Rough figures, taken from calculations and perturbed at random

approximate HSE06 predicts that a Ba atom occupying a Hf site next to a N atom occupying an O site in m-HfO2 (remark: Ba_Hf–N_O(+4) may not be converged; the host may rearrange around Ba_Hf–N_O(+4); the host may rearrange around Ba_Hf(0)) has a binding energy of the +4 complex of 2.34 eV.